Neural-network predictions (not simulated directly)

ML-r²SCAN gives CaTh4As6O24 (#1) a predicted E_gap of 4.9 eV.